Compound  Space group  Case  Functional  Remark  Result
single-layer h-BN in contact with hafnium(0001)  -  -  ML-r2SCAN+rVV10 with HSE06 band edges  this method failed a lab check  electron barrier 2.02 eV
Ga₀.₀₆Si₀.₁Te₀.₇₆S₀.₀₈ glass  -  -  an ML model of a learned potential  -  density 5.05 g/cm³
GaAs0.1875Sb0.8125/In0.5625Al0.4375As on InP(001)  -  -  ML-HSE06 + SOC  this method failed a lab check  hole barrier from the first layer into the second 0.94 eV
YAlSnO₅  Pbam  -  ML-DFT-HSE06  -  predicted band gap 5.00 eV
Si₀.₈₂Ta₀.₁₈O₂.₀₉ glass  -  -  ML-r2SCAN+rVV10  a learned potential made the glass  formation energy -2.97 eV/atom
Np₃SeTe₂  Immm  -  ML-r2SCAN+rVV10  -  bulk modulus 63 GPa
TiO2  P42/mnm  Co on Ti's site, in the growth that favours it most  ML-r2SCAN with HSE06 band edges  further charges may be stable  formation energy with Fermi level in mid gap 0.68 eV
Ge₀.₃₇As₀.₃₂S₀.₃₁ glass  -  -  ML-r2SCAN+D3  a learned potential made the glass  predicted gap without tail states 1.40 eV
ordered CuAlSe₀.₅S₁.₅  C2  ruthenium incorporated on the copper sublattice  ML-r2SCAN with HSE06 band edges  further charges may be stable  transition level above valence band (0/-1) 2.04 eV
silicon aluminum lanthanum oxynitride glass (Al/(Si+Al+La) = 0.33, La/(Si+Al+La) = 0.21, N/(N+O) = 0.95)  -  -  ML-r2SCAN with HSE06's shift  a learned potential made the glass; this method failed a lab check  predicted Tauc gap 3.90 eV
Y2Mg21Nb2Ag7  I222  Y and Nb on each other's sites, charge: 0  ML-DFT-r2SCAN  -  energy to exchange two nearby atoms 0.79 eV
NiAs₂ (nickel diarsenide)  Pmmn  (100) surface plane  ML-DFT-PBEsol  -  work function 4.90 eV